the orthorhombic Cr3AgS2(103) surface in #71 was studied in ML-r2SCAN+rVV10, where its surface energy equals 0.9 J/m2. the CuSe2(101) (Pnnm)/TiO(20-1) (C2/m) interface was studied in ML-r2SCAN+rVV10 (remark: this method failed a lab check), where its work of separation equals 2.9 J/m². S_P in trigonal SrCa2P2 in #164 was studied in ML-r2SCAN+rVV10 with HSE06 band edges (remark: further charges may be stable), where its transition level above valence band (+1/0) equals 2.3 eV. Within ML-r2SCAN+rVV10, the SrS(100) (Fm-3m)/MgTiO3(10-14) (R-3) interface (remark: this method failed a lab check) is found to have a work of separation of 0.6 J/m². Within ML-r2SCAN+rVV10 with HSE06 band edges, Fm-3m ZrN(100) on P42/mnm GeO2(100) (remark: this method failed a lab check) is found to have an electron barrier of -0.1 eV. the orthorhombic Bi3AlS6(110) surface in #36 (from the bulk band edges) was studied in ML-HSE06, where its ionization energy equals 6.4 eV. A (101) slab of orthorhombic rubidium phosphinate (RbH2PO2) in #62 was studied in ML-r2SCAN, where its ionization energy equals 5.9 eV. Within ML-r2SCAN+rVV10 with HSE06 band edges, a film of Ca3WO6(001) (P21/c) on BaB2O4(11-20) (R3c) is found to have a valence offset (film less substrate) of 0.6 eV. Within ML-r2SCAN, orthorhombic Ba3Co2In3 in #38 is found to have an estimated band gap of 0.0 eV. an amorphous SiO2/HfO2 gate stack with 75% W–25% Ta oxide dipole layer was studied in ML-r2SCAN (remark: a learned potential made the glass; this method failed a lab check; the HfO2 is largely crystalline), where its threshold shift equals -0.22 V. Within ML-HSE06, Li_i in rhombohedral tellurium (Te) in #148 (remark: further charges may be stable) is found to have a transition level above valence band (+1/0) of 0.9 eV. the Ge0.9375Si0.0625/Al0.0625Ga0.9375As0.6875P0.125Sb0.1875 heterojunction, coherently strained to (110)-oriented Ge was studied in ML-HSE06 with spin–orbit coupling (remark: this method failed a lab check), where its electron barrier from the first layer into the second equals 0.1 eV.